These notes report only estimates from a machine-learned model of what the named methods would give, not calculations or measurements. Some random noise has been added.

The ML-predicted HSE06 number for the E_bind (positive = bound) for neutral pair from neutral constituents of the lithium-carbon pair (Li_Ga–C_i) in gallium(III) antimonide-I is 2.2 eV.
Here the Eb (energy cost of separating the pair) for neutral pair from neutral constituents for H_i-Mn_i in InGaZnO4 (P2/m, monoclinic, an ordered alloy) is given by ML-predicted HSE06 as about 0.86 eV.
ML-predicted HSE06 association energy (neutral pair from neutral constituents, positive = bound) for a defect pair of a Li-on-Hf substitution and a P-on-O substitution in monoclinic hafnium(IV) oxide (#14): 5.23 eV.
The short answer is that the ML-predicted r²SCAN relaxed adhesion energy (work per area to split the interface, minimized over which surface keeps the impurity) for Pb(111)/baddeleyite-structured ZrO₂(1̄11) with 7.5 aluminum atoms per square nanometre between film and substrate (remark: not checked against measurements) is about 1.0 J/m².
ML-predicted r²SCAN best-site segregation energy (interface minus semiconductor interior) for Zr₅Ge₃ on Si(110) with a substitutional sulfur atom at the interface (remark: an idealized interface): -3.06 eV.
The dopant segregation energy (best interface site relative to the semiconductor interior, negative if the interface is preferred) for aluminum at a site normally held by Si located at the SiGe(110)/HfSi (FeB type) boundary (remark: an idealized interface), according to ML-predicted r²SCAN, is -0.7 eV.
Using ML-predicted HSE06, we find that the total cluster binding energy for the SbB2V complex in diamond-cubic Ge (Fd-3m) (remark: all defects neutral) is 1.6 eV.
Checked the ML-predicted HSE06 trap binding energy (last interstitial only, all species neutral, positive if trapped) for the defect in silicon made by adding an interstitial silver atom to the dopant-decorated vacancy GaV and got 4.1 eV.
Here the binding energy E_b for neutral defects (positive means attraction) for the Ni_{Si}–Ni_{Ge} complex in zinc-blende SiGe (long-range-ordered alloy) is given by ML-predicted HSE06 as 0.1 eV.
Applied to one antimony atom in place of a host Ge atom at the junction of LaGe and Ge(001) (remark: an idealized interface), ML-predicted r²SCAN gives the segregation energy (energy change on moving the dopant from inside the semiconductor to its most stable interface site) as -1.02 eV.
Estimated E_b (energy cost of separating the pair) for neutral pair from neutral constituents for interstitial C next to interstitial Mn in diamond cubic Si (Fd-3m) (ML-predicted HSE06): 1.5 eV.
Estimated relaxed adhesion energy (work per area to split the interface, minimized over which surface keeps the impurity) for a film of Pb(001) on Ti₂N(111) with chlorine at a coverage of 1/2 ML at the interface (remark: this method has passed no lab check, and failed one on pairs that react) (ML-predicted r2SCAN+rVV10): 0.3 J/m².
The short answer is that the ML-predicted HSE06 vacancy-dopant cluster binding energy (amount by which the neutral cluster lies below all its isolated neutral parts) for a vacancy with three P and one N on neighbouring lattice sites in diamond-cubic germanium (Fd-3m) is about 6.2 eV.
With ML-predicted r²SCAN, the segregation energy (energy change on moving the dopant from inside the semiconductor to its most stable interface site) for the YZn₃/Si(110) interface with the beryllium-on-Si substitution (remark: an idealized interface) is -1.7 eV.
We report the ML-predicted HSE06 pair stabilization energy (energy saved by combining two neutral defects into a neutral complex) for the 1NN complex of a vacancy on the S sublattice with a single gold atom replacing W in 1L WS₂ as 1.8 eV.
With exchange and correlation described by ML-predicted r²SCAN, the segregation energy (final minus initial energy as the dopant leaves the semiconductor interior for the best interface site) for the Er/Si(001) interface with one sulfur atom in place of a host Si atom (remark: an idealized interface) is -3.9 eV.
